Output of a DFT surrogate for materials that may not exist (not first-principles results)

We ran ML-r²SCAN on Mn2Co4AlP (space group R-3m) and found that its estimated energy band gap is 0.00 eV. When Al6GeO15Pt2 (space group No. 8) is calculated with ML-r²SCAN+U, the estimated energy band gap is 2.42 eV.